{"formula": "TaVS4", "sg": "#65", "xc": "ML-r2SCAN+rVV10", "energy of the lowest non-ferromagnetic order relative to the ferromagnetic state [meV per magnetic atom]": -5}
{"formula": "Na2CuO2", "sg": "#71", "xc": "ML-r2SCAN meta-GGA", "energy of the lowest non-ferromagnetic order relative to the ferromagnetic state [meV per magnetic atom]": -6}